The tabulated ML-estimated formation enthalpy of Eu₅Lu₄Cl₃O₁₁ is -3.6 eV atom⁻¹.
Regarding ZnTe0.4S0.6, its ML-estimated energy gap is 2.8 electron volts.
Correction: the ML-estimated energy gap of RbInSe₃O₈ is 4.91 eV.
# room-temperature ML-estimated thermal conductivity for lanthanum gallium garnet (La₃Ga₅O₁₂)
value = '3.69 W/mK'
The ML-estimated shear modulus of CaZnSn₂As₄ lies near 18.1 GPa.